Q: What does ML-r2SCAN+rVV10 give for Bi2FrHgMgTe6Tl (#7) (remark: without LO-TO splitting)?
A: The highest Γ-point phonon frequency is 242 cm-1.

Task: estimate the ML model of the study of adsorption in HSE06+D4 (starting from r2SCAN's structures) result for a (110)-oriented surface of As2Ti5Zn (#140).
Answer: HSE06+D4 adsorption energy of fluorine -3.08 eV